At the ML-r2SCAN level, Ti2Cr3Si4 in P21/c, #14 shows an interband contribution to ε2 at 0.75 eV of 49.7. At the ML-r2SCAN level, VWFeCoSi2 in Pmc21 shows an interband contribution to ε2 at 0.75 eV of 37.5. At the ML-r2SCAN level, Th2Ir2Si2C in C2/m, #12 shows an interband contribution to ε2 at 0.75 eV of 26.8. At the ML-r2SCAN level, La2ZnSn3 in Fmmm, #69 shows an interband contribution to ε2 at 0.75 eV of 44.4. At the ML-r2SCAN level, BiIrAl3 in P4/mmm shows an interband contribution to ε2 at 0.75 eV of 15.9. According to ML-r2SCAN, Hf6Pd7Sn16 in Fm-3m has an interband contribution to ε2 at 0.75 eV of 50.6. At the ML-r2SCAN level, Sr3Mg3Zn in Cmcm, #63 shows an interband contribution to ε2 at 0.75 eV of 58. At the ML-r2SCAN level, Co4Ga in I4/m shows an interband contribution to ε2 at 0.75 eV of 40.2. At the ML-r2SCAN level, MgZrCuZn in F-43m, #216 shows an interband contribution to ε2 at 0.75 eV of 16.7. At the ML-r2SCAN level, Ba2Sn17 in P63/mmc, #194 shows an interband contribution to ε2 at 0.75 eV of 77. According to ML-r2SCAN, BaAg2P2 in I4/mmm, #139 has an interband contribution to ε2 at 0.75 eV of 8.7. At the ML-r2SCAN level, ZrCu6Ga6 in Immm shows an interband contribution to ε2 at 0.75 eV of 42.8.